# Surrogate-model predictions for known or invented materials (not simulated directly)

ML-DFT-r2SCAN predicts that tetragonal Ca3GeSe4 (P4/mmm) has a mean lattice thermal conductivity with one isotope of each element at 300 K by the Boltzmann equation in r2SCAN of 3.07 W/(m K).
ML-DFT-r2SCAN predicts that orthorhombic ThFe10Ge2 (Immm) has a plasma frequency of 3.14 eV.
ML-DFT-r2SCAN gives the Ag–V antisite pair in monoclinic Ag3VO4 (charge: 0) an energy to exchange two nearby atoms of 3.32 eV.
ML-DFT-r2SCAN gives a (015)-oriented orthorhombic FrInI4 surface (Pnma) an ionization potential of 6.40 eV.
ML-r²SCAN+rVV10 with HSE06 band edges predicts that cubic CsBr(110) on a cubic FeSi(100) substrate has a valence offset (film less substrate) of -2.65 eV.
ML-r²SCAN+rVV10 predicts that non-crystalline (SiO2)0.75(P2O5)0.25 (remark: a learned potential made the glass) has a density of 2.36 g/cm³.
ML-r²SCAN+rVV10 with HSE06 band edges predicts that Sb substituting for S (Sb(S)) in monoclinic ZrS3 (P21/m) (remark: further charges may be stable) has a transition level above valence band (+1/0) of 1.19 eV.
ML-DFT-PBEsol gives hexagonal Nb2AuC (P63/mmc) a resistivity at 300 K of 22.5 μΩ cm.
ML-r²SCAN+rVV10 predicts that a tetragonal NbAs(001)/tetragonal SnO(001) stack (remark: this method failed a lab check) has a work of separation of 1.86 J/m².
ML-DFT-r2SCAN gives tetragonal SbRh4Ga (P4/mmm) a bulk modulus of 203 GPa.
ML-DFT-r2SCAN predicts that a (010)-oriented orthorhombic MnCoNi2Ge2 surface (Pmma) has an adsorption energy of F by r2SCAN of -0.83 eV.
ML-r²SCAN+U+rVV10 predicts that rhombohedral Rb3IrF6 (R-3c) has an electron effective mass of 2.8 m_e.